{"compound": "Ti₀.₉Sn₀.₁O₂ on Ga₂AsP", "method": "ML-r2SCAN with hybrid band edges", "remark": "a learned potential made the glass; this method failed a lab check", "electron barrier [eV]": 0.16}